{"compound": "cubic KCl(110) on Ti₂Te(100) [C2/m]", "method": "ML-r2SCAN+rVV10", "remark": "this method failed a lab check", "work of separation per unit area [J m⁻²]": 0.50}
{"compound": "amorphous Ta-Pb-Sc-O (cation ratio Ta:Pb:Sc = 74:17:9)", "method": "ML-r2SCAN with HSE06's shift", "remark": "a learned potential made the glass; this method failed a lab check", "predicted optical band gap Eg from the Tauc plot [eV]": 4.43}
{"compound": "Cd₅Ge₅S₆O₉", "space_group": "#38", "method": "ML-r2SCAN", "static dielectric constant κ": 8.6}
{"compound": "SrIr₃Si₂ (strontium iridium silicide)", "space_group": "#11", "method": "ML-r2SCAN", "ħω_p [eV]": 3.33}
{"compound": "Nb3Te4 on In2AsP(001)", "method": "ML-r2SCAN", "energy per unit interface area [J m⁻²]": 0.57}
{"compound": "CrInPoI4", "space_group": "Pnma", "method": "ML-r2SCAN and r2SCAN+rVV10", "ε_inf": 7.79}
{"compound": "BaYAuTe₂S", "space_group": "#149", "system": "S on the Y site, under the most favorable growth conditions for the defect", "method": "ML-r2SCAN+rVV10 with HSE06 band edges", "remark": "further charges may be stable", "formation energy for EF in the middle of the band gap [eV]": 2.18}
{"compound": "interface between VSn₂ and 6H-SiC(0001)", "method": "ML-r2SCAN with HSE06 band edges", "remark": "this method failed a lab check", "Schottky barrier Φn [eV]": 0.79}
{"compound": "interface between VP and InP(001)", "method": "ML-r2SCAN with HSE06 band edges", "remark": "this method failed a lab check", "Schottky barrier Φn [eV]": 0.41}
{"compound": "Ga₀.₈₁₂₅Al₀.₁₈₇₅N/In₀.₁₂₅Al₀.₅Ga₀.₃₇₅N heterojunction, coherently strained to (0001)-oriented GaN", "method": "ML-HSE06+SOC", "remark": "this method failed a lab check", "valence band step from In₀.₁₂₅Al₀.₅Ga₀.₃₇₅N to Al₀.₁₈₇₅Ga₀.₈₁₂₅N [eV]": 0.04}
{"compound": "amorphous In-Si-Sn-O (cation ratio In:Si:Sn = 40:31:29)", "method": "ML-r2SCAN with HSE06's shift", "remark": "a learned potential made the glass; this method failed a lab check", "predicted optical band gap Eg from the Tauc plot [eV]": 2.99}
{"compound": "SrCr₂N₂ (strontium chromium nitride)", "space_group": "#47", "method": "ML-r2SCAN", "bulk modulus K [GPa]": 104}
{"compound": "BiSc₃O₆ (bismuth scandium oxide)", "space_group": "#13", "method": "ML-r2SCAN", "average lattice thermal conductivity κL at 300 K without isotope scattering (Boltzmann transport equation, r2SCAN) [W/m-K]": 3.11}
{"compound": "Cs₂Al₂OTe₃", "space_group": "#2", "system": "(101̄)-oriented surface", "method": "ML-r2SCAN", "VBM depth below vacuum [eV]": 4.28}
{"compound": "amorphous Nd0.6Al0.4O1.5 on 4H-SiC", "method": "ML-r2SCAN with hybrid band edges", "remark": "a learned potential made the glass; this method failed a lab check; 4f levels left out", "conduction-edge offset (Nd₀.₆Al₀.₄O₁.₅ relative to 4H-SiC) [eV]": 0.56}
{"compound": "Ti₂CB₂", "space_group": "#216", "method": "ML-PBEsol", "shear modulus [GPa]": 227}